Estimates, from a fitted model

Columns: ML-estimated band-gap energy [eV]; ML-estimated Debye temperature Θ_D [K]; ML-estimated formation enthalpy [eV atom⁻¹]; ML-estimated Young modulus [GPa]; ML-estimated atomic volume [Å³/atom]
Ho$_2$TeO$_5$: 3.9 331 -2.95 120 14.51
Sr$_{0.15}$Ca$_{1.85}$YNbO$_6$: 4.0 524 -3.43 190 13.11
Ti0.36Zr0.64O2: 3.7 591 -3.57 230 11.28
CuGeCl$_4$: 3.0 183 -0.91 21 25.2
MoS1.96O0.04: 1.9 309 -0.99 100 17.68
BaSm$_4$Ti$_4$O$_{15}$: 3.7 491 -3.59 220 12.45
RbErZnSe$_3$: 2.5 191 -1.60 45 28.0
Eu3Ag2Si0.02Ge1.98Se8: 2.0 186 -1.12 47 26.1
Bi$_3$GaSeO$_9$: 3.1 275 -1.30 80 14.43
HoAgGeS$_4$: 2.5 248 -1.07 60 22.0
RbTaSe$_2$O$_7$: 4.5 264 -1.83 56 16.23
MoN$_2$O$_7$: 3.7 247 -0.83 28 13.56
BaBiCl0.2Br0.8O2 (Cmcm): 3.4 190 -2.13 50 22.6
GaS$_{0.15}$Te$_{0.85}$: 1.6 189 -0.57 42 28.6
TiRhSn: 0.36 304 -0.67 130 18.69
RbHS0.3Se0.7: 3.5 150 -0.84 18 26.7
CuAg6Pd3O27Se7: 1.9 211 -0.67 33 14.40
WSe$_{1.4}$S$_{0.6}$: 1.7 245 -0.71 100 19.58
Zn$_{0.06}$Ga$_{0.95}$Sb$_{0.94}$Te$_{0.05}$: 0.77 263 -0.22 77 28.5
RbSc$_3$CuS$_6$: 1.6 328 -1.82 80 21.3
BaNdCuO$_3$: 2.9 289 -2.69 90 17.73
Sm6Mn2Ru6O23: 0.56 441 -2.42 180 12.16
SrTiB$_2$O$_6$: 3.7 539 -3.06 140 11.12
Mg$_3$In$_{0.2}$Bi$_{0.8}$S$_4$Cl: 2.3 292 -1.37 63 21.5